| Formula | Symmetry | Method | Predicted band gap [eV] |
|---|---|---|---|
| Ta2Ti2MnNiGe4 | P4/mbm | ML-r2SCAN | 0.00 |